Estimated by a model fitted to DFT

With surrogate HSE06, we obtain for a complex of a V_O vacancy and an extra, interstitial Ni atom in polar orthorhombic HfO2 a binding energy of the pair in charge state -3 of 1.25 eV.